# Approximate values from a learned model (not calculations)

ML-r2SCAN run on Ag3PbF7(011) surface (Fddd, orthorhombic), from the bulk band edges finished: VBM depth below vacuum = 6.86 eV
ML-r2SCAN+rVV10 run on HfO2 (100) (Pca2_1) with a WO3 (001) (P4/nmm) overlayer, lattice match 2 (remark: this method failed a lab check) finished: work of separation per unit area = 0.94 J m-2
ML-HSE06 + spin-orbit coupling run on interface of InAs1−xPx (x = 0.625) with Hg0.25Mg0.75S0.3125Se0.6875 on a (001) InP substrate (remark: this method failed a lab check) finished: VBO (InAs0.375P0.625 relative to Hg0.25Mg0.75S0.3125Se0.6875) = 1.07 eV
ML-r2SCAN+rVV10 with HSE06 band edges run on SnS2 (0001) (P-3m1) grown on Sm2O2Se (01-11) (P-3m1) (remark: 4f levels left out) finished: VBO (SnS2 relative to Sm2O2Se) = -1.78 eV
ML-r2SCAN run on LaCrO4(OH) (P2_1/c, monoclinic) finished: electron band mass = 7.5 m_e
ML-r2SCAN run on amorphous B35Ti38Si11Mg16 (remark: a learned potential made the glass) finished: density = 3.58 g/cm3
ML-r2SCAN run on amorphous 70Ga2O3-21Y2O3-9Al2O3 (mol%) (remark: a learned potential made the glass) finished: estimated band gap including tail states = 3.49 eV
ML-r2SCAN run on Y2IrAgAl4 (Amm2, orthorhombic) finished: B0 = 97 GPa
ML-r2SCAN run on BaTiN2 (P2_1/c, monoclinic) finished: hole effective mass = 1.31 m_e
ML-r2SCAN run on AgCu4ZnO8 (I-4m2, tetragonal) finished: estimated energy band gap = 0.00 eV
ML-r2SCAN run on crystalline Mo3NbC4 in contact with amorphous Al2O3 (remark: a learned potential made the glass) finished: ideal work of separation with unrelaxed surfaces = 0.90 J m-2
an ML model of a dielectric-dependent hybrid + spin-orbit coupling run on SrSn0.5Ge0.5O3/SrZr0.5Sn0.5O3 on LaGaO3(001) (remark: this method failed a lab check) finished: VBO (SrSn0.5Ge0.5O3 relative to SrZr0.5Sn0.5O3) = 0.21 eV
ML-HSE06 + spin-orbit coupling run on interface of GaP with In0.25Ga0.75As0.4375P0.5625 on a (001) AlP substrate (remark: this method failed a lab check) finished: VBO (GaP relative to In0.25Ga0.75As0.4375P0.5625) = -0.43 eV
ML-r2SCAN run on amorphous Ta71Ge29 oxynitride with 21% N (remark: a learned potential made the glass) finished: estimated band gap including tail states = 2.76 eV
ML-r2SCAN run on Ti8CoN3 (P-1, triclinic) finished: heat of formation = -1.10 eV atom⁻¹
ML-r2SCAN+rVV10 with HSE06 band edges run on Co (111) (Fm-3m) on top of MgBr2 (0001) (P-3m1) (remark: this method failed a lab check) finished: Schottky barrier Φn = 1.56 eV
ML-r2SCAN+rVV10 run on amorphous 43.5Al2O3-30.4La2O3-26.1ZrO2 (mol%) (remark: a learned potential made the glass) finished: Young's modulus = 105 GPa
ML-r2SCAN+rVV10 run on PtTe2/1L-phosphorene junction finished: work of separation without relaxation = 0.33 J m-2
ML-r2SCAN+rVV10 run on Zn2SnO4 (010) (Imma) [spinel (110)] with a BaF2 (110) (Fm-3m) overlayer (remark: this method failed a lab check) finished: work of separation per unit area = 1.12 J m-2
ML-HSE06 run on Cs2ThBr4Cl2 (C2/m, monoclinic) finished: estimated energy band gap = 5.36 eV
ML-r2SCAN+rVV10 run on K2MgS2 (C2/m), (010) surface, from the bulk band edges finished: VBM depth below vacuum = 4.40 eV
ML-r2SCAN+rVV10 run on Al(HGeO3)(GeO3) (Cc, monoclinic) finished: B0 = 87 GPa
ML-r2SCAN+rVV10 run on Al2SiTe (I-42d, tetragonal), neutral vacancy on the tellurium sublattice (VTe), under tellurium-rich conditions finished: energy of formation = 3.94 eV
ML-HSE06 with spin-orbit coupling where it matters, averaged at 300 K, over all directions run on Ag2CdSiS4 (Pna2_1, orthorhombic), carriers: holes finished: average effective mass of holes with the HSE06 hybrid functional = 1.42 m_e
ML-r2SCAN+rVV10 run on PdSbSe4 (C2/m, monoclinic), neutral vacancy on the palladium sublattice (VPd), under palladium-rich conditions finished: energy of formation = 2.09 eV
ML-r2SCAN run on crystalline MoAlN2 in contact with amorphous ZrO2 (remark: a learned potential made the glass; this method failed a lab check) finished: effective work function of the metal on the dielectric = 3.65 eV
ML-r2SCAN+rVV10 run on Sn6Ge2W4S7O21 (C2) finished: estimated energy band gap = 1.79 eV
ML-r2SCAN run on YbHoSO2 (Cc, monoclinic), T/K = 300 finished: κ_lat without phonon-isotope scattering = 7.5 W m-1 K-1
ML-r2SCAN+rVV10 with HSE06 band edges run on Cd2SnSiAs4 (I-4), Co on Si's site (remark: further charges may be stable) finished: (+1/0) charge transition level above the VBM = 0.24 eV
ML-r2SCAN with HSE06 band edges run on KBePO4 (Pna21), interstitial K, in the growth that favours it most (remark: further charges may be stable) finished: midgap formation energy = 1.30 eV
ML-HSE06 + spin-orbit coupling run on interface of HgxCd1−xTe (x = 0.5625) with AlSb on a (001) Cd0.4375Mg0.5625Te substrate (remark: this method failed a lab check) finished: CBO (AlSb relative to Hg0.5625Cd0.4375Te) = 0.94 eV
ML-r2SCAN run on Ti3WCo2O(111) surface (Fd-3m, cubic) finished: work function = 3.69 eV